film of LiBr(100) on Li2ZrF6(20-21) / ML-r²SCAN+rVV10 with HSE06 band edges / VBM of LiBr relative to Li2ZrF6: 4.6 eV